Task: estimate the ML-r2SCAN result for La7YAl8O24 in Pm-3m, no. 221.
Answer: static relative permittivity 32.9

Q: What does ML-r2SCAN give for Eu2CdBr5Cl in P4/nmm?
A: The static relative permittivity is 11.2.

Q: What does ML-r2SCAN+rVV10 and PBEsol+U give for Ba4Y7ScMn4Se20 in P-1, no. 2?
A: The static relative permittivity is 17.4.

Task: estimate the ML-r2SCAN+U result for CuCrO4 (copper(II) chromate) in I41/amd, no. 141.
Answer: static relative permittivity 11.5

Task: estimate the ML-r2SCAN result for Sr6HfO8 in Fm-3m, no. 225.
Answer: static relative permittivity 13.5

Task: estimate the ML-r2SCANh result for InBS2 in R-3m.
Answer: static relative permittivity 24.8

Q: What does ML-r2SCAN+U, with HSE06's ε∞ give for K4YNp3O12 in C2/m?
A: The static relative permittivity is 15.9.

Task: estimate the ML-r2SCAN result for Cu2HgSiSe2S2 in Fmm2, no. 42.
Answer: static relative permittivity 15.0

Q: What does ML-r2SCAN+U and HSE06 give for Ca4Mn2S7 in C2/c, no. 15?
A: The static relative permittivity is 15.5.

Q: What does ML-r2SCAN, with HSE06's ε∞ give for SrRhTeO6 in P312?
A: The static relative permittivity is 9.9.

Task: estimate the ML-r2SCAN result for FeS2 in Pnnm.
Answer: static relative permittivity 18.7

Q: What does ML-r2SCAN give for Na3Hg4SbSe4S3 in P213, no. 198?
A: The static relative permittivity is 16.4.

Q: What does ML-r2SCAN and HSE06 give for BaHfIrO6 in P312?
A: The static relative permittivity is 16.4.

Task: estimate the ML-r2SCAN result for BeThPO4N in P21/c, no. 14.
Answer: static relative permittivity 16.2

Q: What does ML-r2SCAN give for AgPdF6 in Cc, no. 9?
A: The static relative permittivity is 7.0.

Q: What does ML-HSEsol give for Mg3ZnSe4 in P-43m?
A: The static relative permittivity is 7.2.